Formula  Symmetry  Method  Predicted VBM–CBM gap [eV]
Ca3Pd2Sb4  C2/m  ML-HSE06  0.00